Estimates from a network trained on simulations (not simulated directly).

crystal  space group  method  result
film of tetragonal CrO2(100) on hexagonal Nb2AlC(0001)  -  ML-r2SCAN+rVV10  contact potential 1.64 eV
Fe4Tc4O21 (iron technetium oxide)  P213  ML-r2SCAN+U  gap slope with pressure -5 meV/GPa
Bi2Po2S  R-3m  ML-r2SCAN+rVV10 shifted to the HSE06 gap  refractive index at 589 nm (along c) 6.08
Ca2MnCo3Ge4 (calcium manganese cobalt germanide)  P-4m2  ML-DFT (r2SCAN)  cohesive energy 4.06 eV/atom